Machine-learning estimates, not calculations

Formula, Method, Remark, Work of separation [J/m²]
Ru5Si3(010) (Pbam)/NbRh3(100) (Pm-3m) stack, ML-r2SCAN+rVV10, -, 4.83
CuPd(110) on Ti-ended PbTiO3(100) (tetragonal perovskite structure), ML-r2SCAN+rVV10, this method failed a lab check: a work of adhesion's change between two substrates, 1.35
TiC(100) (Fm-3m)/ZnSe(110) (F-43m) stack, ML-r2SCAN+rVV10, this method failed a lab check: work of separation, 0.5
BaNb4O6(001) (P4/mmm)/Si(100) (Fd-3m) stack, ML-r2SCAN+rVV10, this method failed a lab check: work of separation, 1.38